compound & symmetry & functional & resistivity times mean free path along best axis [×10⁻¹⁶ Ω m²] \\
\hline
La2ZrSn & P4/mmm & ML-r2SCAN & 14 \\